Estimated by a model fitted to DFT

When CdO(100) on a Cs$_2$TeCl$_6$(100) substrate is calculated with ML-predicted r2SCAN+rVV10, the work of interfacial separation is 0.2 J m⁻².
We ran ML-predicted r2SCAN+rVV10 on 1T'-MoTe$_2$(001) on a 4H SiC(10$\bar{1}$0) substrate (remark: this method failed a lab check: work of separation) and found that its work of interfacial separation is 0.5 J m⁻².